In$_{12}$Sn$_{3}$Sb [P4/mmm, tetragonal]
functional: ML-r2SCAN+rVV10
reflectivity (650 nm): 84.8 %

LaPd9Bi2 [P4/mmm]
functional: ML-r²SCAN
reflectivity (650 nm): 58.7 %

S$_{2}$MgGe$_{3}$As$_{4}$ [P$\bar{4}$m2, tetragonal]
functional: ML-r²SCAN
reflectivity (650 nm): 33.3 %

Zn$_{4}$Ga$_{5}$Cu$_{6}$Ni$_{3}$Pd$_{2}$ [P321, trigonal]
functional: ML-r²SCAN
reflectivity (650 nm): 61.9 %

ScFe4P12 [Im-3]
functional: ML-r²SCAN
reflectivity (650 nm): 45.8 %

MnFe$_{6}$Ir$_{6}$Ru$_{3}$ [P3$_{1}$21, trigonal]
functional: ML-r²SCAN
reflectivity (650 nm): 67.0 %

Sr$_{2}$Re$_{3}$BaSn$_{4}$ [P$\bar{4}$m2, tetragonal]
functional: ML-r²SCAN
reflectivity (650 nm): 45.8 %

TaC$_{4}$Ir$_{5}$ [P4/mmm, tetragonal]
functional: ML-r²SCAN
reflectivity (650 nm): 52.7 %

ScCoFeAl [F$\bar{4}$3m, cubic]
functional: ML-r²SCAN
reflectivity (650 nm): 55.4 %

Sc10Si3P9Pt2 [Pm-3m]
functional: ML-r²SCAN
reflectivity (650 nm): 43.8 %

Y$_{2}$CuGa$_{3}$ [Pmm2, orthorhombic]
functional: ML-r²SCAN
reflectivity (650 nm): 55.4 %

VAu$_{2}$Sn [R$\bar{3}$m, rhombohedral]
functional: ML-r²SCAN
reflectivity (650 nm): 59.5 %

Zr$_{2}$Ba$_{3}$ [Fdd2, orthorhombic]
functional: ML-r²SCAN
reflectivity (650 nm): 54.4 %

Ba$_{2}$CaHfAl$_{8}$Zn$_{5}$ [I4/mmm, tetragonal]
functional: ML-r²SCAN
reflectivity (650 nm): 58.1 %

CaBiIr4Ge4 [P4/mmm]
functional: ML-r²SCAN
reflectivity (650 nm): 50.8 %

NaIr$_{2}$B$_{2}$ [I4/mmm, tetragonal]
functional: ML-r²SCAN
reflectivity (650 nm): 31.8 %

CaPt$_{2}$InSi [P4/nmm, tetragonal]
functional: ML-r²SCAN
reflectivity (650 nm): 65.7 %

Cr$_{3}$CO$_{2}$ [Fddd, orthorhombic]
functional: ML-r²SCAN
reflectivity (650 nm): 42.3 %

Y2NiRuZn [Imm2]
functional: ML-r²SCAN
reflectivity (650 nm): 53.2 %

Hf$_{16}$VCu$_{4}$Ag$_{3}$ [I$\bar{4}$m2, tetragonal]
functional: ML-r²SCAN
reflectivity (650 nm): 56.4 %

In$_{3}$IrRh [P$\bar{6}$m2, hexagonal]
functional: ML-r²SCAN
reflectivity (650 nm): 55.5 %

Zr$_{2}$TiPt$_{9}$ [P$\bar{4}$3m, cubic]
functional: ML-r²SCAN
reflectivity (650 nm): 58.6 %

WNiIr [P21/m]
functional: ML-r²SCAN
reflectivity (650 nm): 58.5 %

Ba$_{3}$Hf$_{14}$Cr$_{7}$N$_{23}$ [R$\bar{3}$m, rhombohedral]
functional: ML-r²SCAN
reflectivity (650 nm): 42.2 %